These calculated values have been blurred a little, so none is exact.

If you need the segregation energy relative to the bulk for As for Si in plane 3 (site 1, with 4 Si as neighbours) at a contact of amorphous Ni0.50Si0.50 on Si, sample 3, approximate HSE06+SOC gives -0.81 eV.
The segregation energy relative to the bulk obtained with approximate r2SCAN (VASP, relaxed) for As for Ge in plane 4 (site 3, with 1 Ge and 3 Si as neighbours) at a contact of amorphous Ti0.50(Si,Ge)0.50 on Si0.5Ge0.5, sample 6 is about -0.48 eV.
Applied to As for Si in plane 1 (site 1, with 1 Co and 3 Si as neighbours) at a contact of amorphous Co0.50Si0.50 on Si, sample 2, approximate HSE06+SOC gives the segregation energy relative to the bulk as -1.02 eV.
Question: For Al replacing Si in the amorphous Ti<sub>0.50</sub>(Si,Ge)0.50 contact film on Si<sub>0.5</sub>Ge<sub>0.5</sub> (site 11, 7 Ti and 3 Si neighbors, wide sample 3), what is the segregation energy relative to the bulk in approximate r2SCAN (Ansatz, on VASP's structure)? Answer: -1.03 eV.
For a system consisting of substitutional Sn on Si site 3 (5 Ti and 2 Si neighbors) in the film of the amorphous Ti<sub>0.50</sub>Si<sub>0.50</sub>/Si contact (sample 23), the approximate r2SCAN (VASP, relaxed, k points: 4, spin orbit: False) segregation energy relative to the bulk is about -0.3 eV.
Within the approximate HSE06+SOC approximation, the segregation energy relative to the bulk for B for Si in plane 3 (site 1, with 4 Si as neighbours) at a contact of amorphous Ti0.33Si0.67 on Si, sample 4 takes the value -0.66 eV.
In the approximate r2SCAN (VASP, relaxed) description of substitutional B on Si site 1 of plane 2, with 4 Si nearest neighbors, in sample 1 of an amorphous Ni<sub>0.50</sub>Si<sub>0.50</sub> contact to Si, the segregation energy relative to the bulk is about -0.6 eV.
The approximate r2SCAN (VASP, relaxed) result for the segregation energy relative to the bulk of S_Ge on the film side of the a-Ti<sub>0.50</sub>(Si,Ge)0.50/Si<sub>0.5</sub>Ge<sub>0.5</sub> contact (sample 22, site 1, neighbors: 4 Ti + 2 Ge + 1 Si) is about -3.0 eV.
The approximate r2SCAN (VASP, relaxed) data give the segregation energy relative to the bulk for Ga for Si in plane 4 (site 1, with 4 Si as neighbours) at a contact of amorphous Ti0.50Si0.50 on Si, sample 3 as about -0.97 eV.
